formula & space group & system & functional & remark & result \\
\hline
amorphous Ge$_{0.4}$Sb$_{0.07}$Te$_{0.24}$Se$_{0.29}$ & - & - & ML-r²SCAN+rVV10 & a learned potential made the glass & Young's modulus E 26.4 GPa \\
amorphous Te$_{0.47}$Nb$_{0.44}$Ta$_{0.09}$O$_{2.265}$ & - & - & ML-r²SCAN+rVV10 & a learned potential made the glass & dens. 5.19 g/cm³ \\
Gd2(In3H2O6)3·6H2O & R32 & - & ML-r²SCAN+rVV10 & without LO-TO splitting & highest-frequency Γ mode without LO–TO splitting 3225 cm^-1 \\
KTa0.25Nb0.75O3/BiAl0.75Ga0.25O3 on LaAl0.75Sc0.25O3(001) & - & - & an ML model of a dielectric-dependent hybrid + SOC & this method failed a lab check & VBO (KTa$_{0.25}$Nb$_{0.75}$O$_3$ − BiAl$_{0.75}$Ga$_{0.25}$O$_3$) -0.84 eV \\
tetragonal Ca$_2$Au$_4$ZnAl$_3$ & #115 & - & ML-DFT-r2SCAN & - & plasma energy 5.38 eV \\
hexagonal Na$_3$Al$_3$Pd$_2$Au$_5$ & #187 & (0001) surface & ML-r²SCAN+rVV10 & - & vacuum work function 2.56 eV \\
cubic Sc$_{12}$Co$_6$Sb & #204 & - & ML-r²SCAN+rVV10 & - & compression modulus 80 GPa \\
HoAsO3 & Pnma & (211) surface & ML-r²SCAN+U+rVV10 & - & surface energy 0.84 J m⁻² \\
hexagonal Y$_{10}$Mg$_3$Ni & #194 & - & ML-DFT-r2SCAN & - & compression modulus 43.0 GPa \\
Be2GeSiN4 & C2221 & Al on Ge's site & ML-DFT-HSE06 & further charges may be stable & acceptor level (0/-) above E$_v$ 0.58 eV \\
orthorhombic Zn$_4$SiN$_4$ & #61 & (021) surface, from the bulk band edges & ML-DFT-HSE06 & - & ionization potential (IP) 5.23 eV \\
R-3m Bi4Se3(0001) on P4/nmm NdSF(001) & - & - & ML-r²SCAN+rVV10 with HSE06 band edges & this method failed a lab check; 4f levels left out & E$_c$ − E$_F$ at the interface 0.05 eV \\